We used a machine-learned model to estimate what the named method would give for every value below; these are not calculations or measurements. Some random noise has been added.

Method: ML-r²SCAN+rVV10; property: relaxed separation energy per unit area; structure: molybdenum (110)/hafnium oxide (101) (tetragonal zirconia type) with titanium at 0.89 monolayer coverage between film and substrate (remark: this method failed a lab check: a work of adhesion's change between two substrates); value: about 2.7 J/m².
The ML-HSE06 hybrid DFT prediction for the binding energy Eb (energy cost of separating the pair) for neutral pair from neutral constituents of the C-Cr pair (C(i)–Cr(Si)) in diamond cubic Si (Fd-3m, cubic) is 2.5 eV.
For reference, the ML-HSE06 hybrid DFT total cluster binding energy for the dopant-decorated vacancy Te2As2V in silicon-I (remark: all defects neutral) is 9.6 eV.
Question: For a layer of scandium (0001) on a substrate of TiSi-ended Mn5Si3-type pentatitanium trisilicide (0001) with sulfur at 0.94 monolayer coverage sandwiched between them (remark: not checked against measurements), what is the work of separation (relaxed, with the impurity staying on whichever surface gives the lower energy) in ML-r2SCAN meta-GGA? Answer: 1.6 J/m².
In ML-HSE06 hybrid DFT, the pair binding energy for neutral pair from neutral constituents (energy released on pairing) associated with Na on Ge's site next to interstitial Fe in zinc-blende SiGe (F-43m, an ordered alloy) is 2.4 eV.
The ML-HSE06 hybrid DFT functional places the binding energy (neutral defects, energy cost of separating the pair) for a vacancy–H defect pair (V_O–Hᵢ) in hexagonal lanthana at 3.3 eV.
The ML-HSE06 hybrid DFT result for the total binding energy (fully separated minus clustered, neutral charge states throughout) of a vacant site bordered by three B and one Bi in substitutional positions in germanium is about 2.4 eV.
Method: ML-r2SCAN meta-GGA; property: impurity-modified work of separation; structure: an overlayer of iridium (111) on B-ended aluminium diboride-type titanium diboride (0001) with nitrogen impurities at 9.0e14 cm⁻² at the buried interface (remark: not checked against measurements); value: 1.2 J/m².
Note on the beryllium–platinum complex (Be_W–Pt_W) in 2H-WSe2: binding energy Eb (neutral defects, positive if bound) with ML-HSE06 hybrid DFT is 1.2 eV.
At the ML-r2SCAN meta-GGA level, the energy of segregation (dopant at the optimal interface site minus dopant in the semiconductor) for the Cr_i defect sitting between the erbium antimonide film and the silicon (110) surface (remark: an idealized interface) is -1.3 eV.
